Source of all values: a machine-learned model estimating the named method's output, not calculations or measurements. Some random noise has been added.

The ML-estimated HSE06 functional places the interstitial trapping energy for interstitial Pt added to a dopant-vacancy complex of composition Be4V in silicon (remark: all defects neutral) at about 3.0 eV.
Entry for a complex of Au occupying one Si site and the Pd interstitial at nearest-neighbour separation in silicon: ML-estimated HSE06 association energy (energy released on pairing, with all species neutral) = 1.1 eV.
The ML-estimated HSE06 functional places the complex binding energy (sum of the two neutral formation energies minus that of the neutral pair) for a single Nb interstitial immediately neighbouring the Cr-on-Ge substitution in Ge (Fd-3m) at 2.8 eV.
The pair stabilization energy (energy saved by combining two neutral defects into a neutral complex) that ML-estimated HSE06 assigns to one Nb atom in an interstitial position in the first coordination shell of Ga substituting for Si in SiGe (F-43m) is 1.28 eV.
Result for one Zn atom in an interstitial position trapped by a vacancy with two As on neighbouring lattice sites in germanium, ML-estimated HSE06 level, incremental binding energy (separate cluster and interstitial minus the combined complex, all neutral): 4.71 eV.
The defect-pair binding energy (all species neutral, positive for attraction) that ML-estimated HSE06 assigns to the Sc_i defect adjacent to the Ga-on-Ge substitution in SiGe, ordered as zinc blende (the real alloy is random) is 1.7 eV.
Within the ML-estimated HSE06 approximation, the pairing energy (isolated neutral defects minus neutral pair, positive if bound) for the 1NN complex of Br at a site normally held by Si with Be at a site normally held by Si in SiGe (F-43m) takes the value about 2.10 eV.
What does ML-estimated HSE06 give for the defect-pair binding energy (all species neutral, positive for attraction) of Sc occupying one Ge site in the first coordination shell of La occupying one Ge site in SiGe, ordered as zinc blende (the real alloy is random)? 1.55 eV.
Turning to a single Au interstitial as a nearest neighbour of Zr at an interstitial site in germanium, the ML-estimated HSE06 neutral complex binding energy amounts to about 1.60 eV.
